Estimates from a network trained on simulations for materials that may not exist (not simulated directly):

* Cu$_2$Ta$_2$O$_7$ (C2/c): ML-r²SCAN+U m$_h$* 8 mₑ
* Hg$_5$Cd$_5$Se$_4$S$_6$ (P2): ML-r²SCAN+rVV10 m$_h$* 0.8 mₑ
* Sn$_2$TeO$_5$ (P2$_1$/c): ML-r2SCAN m$_h$* 2.4 mₑ
* LiGeSbSe3 (P21): ML-r²SCAN+rVV10 m$_h$* 0.5 mₑ
* Lu$_{12}$CoTa$_3$O$_{28}$ (P1): ML-r2SCAN m$_h$* 7 mₑ
* Ba$_3$Ir$_2$O$_9$ (R$\bar{3}$c): ML-r²SCAN+rVV10 m$_h$* 5 mₑ
* RbAg$_2$As (Cmcm): ML-r²SCAN+rVV10 m$_h$* 0.7 mₑ
* SrAg2RuCl8 (P-1): ML-r²SCAN+rVV10 m$_h$* 4 mₑ
* C$_7$H$_4$BrFO (P2$_1$/c): ML-r²SCAN+rVV10 m$_h$* 6 mₑ
* K$_3$ErSi$_3$O$_8$(OH)$_2$ (Pnma): ML-r2SCAN m$_h$* 12 mₑ
* Bi$_2$Ge$_4$Se$_7$ (R$\bar{3}$m): ML-r2SCAN m$_h$* 0.28 mₑ
* GeOF$_2$ (Pca2$_1$): ML-r²SCAN+rVV10 m$_h$* 13 mₑ
* Sr$_2$TeBr$_2$ (R$\bar{3}$m): ML-r²SCAN+rVV10 m$_h$* 1.4 mₑ
* ErInO$_3$ (P2$_1$): ML-r²SCAN+rVV10 m$_h$* 3 mₑ
* Ca$_2$(O$_2$)Cl$_2$ (P$\bar{3}$m1): ML-r²SCAN+rVV10 m$_h$* 3.2 mₑ
* AgScPbS$_4$ (Imma): ML-r2SCAN m$_h$* 0.8 mₑ
* ZnAl$_2$VO$_6$ (C2/c): ML-r²SCAN+U m$_h$* 10 mₑ
* Al7In10SbAs10P6 (R3): ML-r²SCAN+rVV10 m$_h$* 0.5 mₑ
* Sr$_2$Th$_2$AsP$_3$O$_{16}$ (P$\bar{1}$): ML-r2SCAN m$_h$* 10 mₑ
* Cs$_4$La$_3$ScSi$_4$O$_{16}$ (P2$_1$/c): ML-r2SCAN m$_h$* 10 mₑ
* TlIn$_3$Te$_4$ (I422): ML-r2SCAN m$_h$* 0.4 mₑ
* Y$_3$ONSe$_2$ (C2/m): ML-r2SCAN m$_h$* 1.3 mₑ
* Ra$_2$TmSbO$_6$ (C2/c): ML-r2SCAN m$_h$* 2.8 mₑ
* C$_{16}$H$_{24}$CaN$_6$O$_{10}$Se$_4$ (P$\bar{1}$): ML-r²SCAN+rVV10 m$_h$* 7 mₑ